Compound, Space group, Case, Method, Lattice contribution to thermal conductivity in the isotopically pure limit [W/mK]
Sn19Ge4, "I-43m, no. 217", T = 300 K, ML-r2SCAN, 7